Estimated by a model fitted to DFT

Diffusing Cu interstitials [-1] in BN (hexagonal) was studied in ML-estimated r2SCAN, where its diffusion barrier equals 0.15 eV.
Mn_int^+1 in GaSb (space group F-43m) (zinc-blende) was studied in estimated HSE06, where its diffusion barrier equals 0.43 eV.
Within ML-r2SCAN, P hopping via vacancies in HfO2 (space group P21/c) (monoclinic, on O's site, paired with a vacancy of O, charge +1) is found to have a migration barrier of 2.59 eV.
Within estimated r2SCAN, C on interstitial sites in charge state +2 in Ga2O3 (β-phase) is found to have a migration enthalpy of 1.36 eV.